Crystal; Symmetry; Theory; Result
R-3m Bi2Te2S(0001) on Cm InGa3N4(010) [wurtzite (11-20)]; -; ML-r2SCAN+rVV10 with HSE06 band edges; valence band lineup (Bi2Te2S measured from InGa3N4) 0.26 eV
hexagonal Cr2FeN(0001) surface; P63/mmc; ML-r²SCAN; E_vac − E_F 4.92 eV